Task: estimate the ML-DFT (r2SCAN) result for tetragonal Al3MgRh2 (space group P4/mmm, no. 123).
Answer: colour parameter L* 79.6